Q: What does ML-HSE06 + SOC give for the interface of Mg$_{0.625}$Cd$_{0.375}$Te with Hg$_{0.375}$Cd$_{0.625}$S$_{0.3125}$Te$_{0.6875}$ on CdTe(001) (remark: this method failed a lab check)?
A: The electron barrier from the first layer into the second is -1.30 eV.

Q: What does ML-HSE06 + SOC give for the interface of Ga$_{0.125}$In$_{0.875}$As with In$_{0.625}$Al$_{0.1875}$Ga$_{0.1875}$As on InP(001) (remark: this method failed a lab check)?
A: The electron barrier from the first layer into the second is 0.29 eV.

Task: estimate the ML-HSE06 + SOC result for the interface of Ge$_{0.34375}$Si$_{0.65625}$ with Ge$_{0.6875}$Si$_{0.3125}$ on Si(110) (remark: this method failed a lab check).
Answer: electron barrier from the first layer into the second 0.05 eV

Q: What does ML-HSE06 + SOC give for ZnS0.25Se0.4375Te0.3125/Zn0.25Cd0.625Mg0.125S on InP(001) (remark: this method failed a lab check)?
A: The electron barrier from the first layer into the second is -0.42 eV.

Q: What does ML-HSE06 + SOC give for the interface of Ga$_{0.1875}$In$_{0.8125}$As with In$_{0.1875}$Al$_{0.3125}$Ga$_{0.5}$As on In$_{0.25}$Al$_{0.75}$As(001) (remark: this method failed a lab check)?
A: The electron barrier from the first layer into the second is 0.64 eV.

Task: estimate the ML-HSE06 + SOC result for Ba/Si0.875Ge0.125 on GaAs(110) (remark: this method failed a lab check).
Answer: electron barrier from the first layer into the second -0.03 eV

Task: estimate the ML-HSE06 + SOC result for the interface of Al$_{0.6875}$Ga$_{0.3125}$As$_{0.4375}$Sb$_{0.5625}$ with Cd$_{0.8125}$Mg$_{0.1875}$S$_{0.4375}$Se$_{0.5625}$ on GaSb(001) (remark: this method failed a lab check).
Answer: electron barrier from the first layer into the second -0.80 eV

Task: estimate the ML-HSE06 + SOC result for the interface of Mg$_{0.1875}$Zn$_{0.8125}$Se with In$_{0.4375}$Ga$_{0.5625}$As$_{0.0625}$P$_{0.9375}$ on GaSb(110) (remark: this method failed a lab check).
Answer: electron barrier from the first layer into the second -0.29 eV

Q: What does ML-HSE06 + SOC give for the interface of Ga$_{0.5625}$In$_{0.4375}$As with Al$_{0.75}$In$_{0.25}$P on AlAs$_{0.125}$P$_{0.875}$(001) (remark: this method failed a lab check)?
A: The electron barrier from the first layer into the second is 0.10 eV.

Q: What does ML-HSE06 + SOC give for the interface of Ga$_{0.9375}$Al$_{0.0625}$As with AlP$_{0.8125}$As$_{0.1875}$ on In$_{0.0625}$Al$_{0.9375}$P(110) (remark: this method failed a lab check)?
A: The electron barrier from the first layer into the second is -0.40 eV.

Task: estimate the ML-HSE06 + SOC result for the interface of InAs$_{0.1875}$P$_{0.375}$Sb$_{0.4375}$ with Cd$_{0.6875}$Zn$_{0.3125}$Se on InP(001) (remark: this method failed a lab check).
Answer: electron barrier from the first layer into the second -0.08 eV

Task: estimate the ML-HSE06 + SOC result for the interface of In$_{0.5}$Al$_{0.5}$As$_{0.75}$P$_{0.25}$ with Ga$_{0.1875}$In$_{0.8125}$As on InP(110) (remark: this method failed a lab check).
Answer: electron barrier from the first layer into the second -0.64 eV

Task: estimate the ML-HSE06 + SOC result for the interface of InP$_{0.8125}$As$_{0.1875}$ with InP$_{0.375}$As$_{0.625}$ on InP(001) (remark: this method failed a lab check).
Answer: electron barrier from the first layer into the second -0.21 eV

Task: estimate the ML-HSE06 + SOC result for the interface of Ga$_{0.5}$In$_{0.5}$P with Al$_{0.875}$In$_{0.125}$As on InP(001) (remark: this method failed a lab check).
Answer: electron barrier from the first layer into the second 0.22 eV

Task: estimate the ML-HSE06 + SOC result for the interface of Ga$_{0.3125}$In$_{0.6875}$As with In$_{0.1875}$Ga$_{0.8125}$As$_{0.5}$P$_{0.5}$ on GaAs(001) (remark: this method failed a lab check).
Answer: electron barrier from the first layer into the second 0.61 eV

Q: What does ML-HSE06 + SOC give for the interface of Ga$_{0.125}$Al$_{0.875}$Sb with Ga$_{0.5625}$In$_{0.4375}$As on GaAs$_{0.125}$Sb$_{0.875}$(001) (remark: this method failed a lab check)?
A: The electron barrier from the first layer into the second is -1.19 eV.